Q: What does ML-DFT (r2SCAN) give for ScMg4Pd2 [No. 65]?
A: The R(633 nm) is 71.2 %.

Task: estimate the ML-DFT (r2SCAN) result for LaMn4 [No. 74].
Answer: imaginary dielectric function ε2 (interband only) at 2 eV 18.8

Task: estimate the ML-DFT (r2SCAN) result for the (001) face of LiMg4Ru2H13 [No. 8] (from the bulk band edges).
Answer: conduction band minimum below the vacuum level 2.21 eV

Q: What does ML-r2SCAN with spin–orbit coupling give for CaLaMgSbO6 [No. 7]?
A: The CB spin splitting is 0.0 meV.

Q: What does ML-DFT (r2SCAN) give for Ti5TaPd6 [No. 71]?
A: The imaginary dielectric function ε2 (interband only) at 1 eV is 42.9.

Task: estimate the ML-HSE06 with spin–orbit coupling result for the junction between AlAs1−xSbx (x = 0.6875) and CdSe, pseudomorphic on InP(001).
Answer: predicted band gap Eg of the first layer 1.37 eV

Task: estimate the ML-DFT (r2SCAN) result for Al4Cu3Ag6Pd18Ru2 [No. 156].
Answer: net magnetization 0.023 T

Task: estimate the ML-DFT (r2SCAN) result for BaYSn2 [No. 123].
Answer: imaginary dielectric function ε2 (interband only) at 0.5 eV 30.7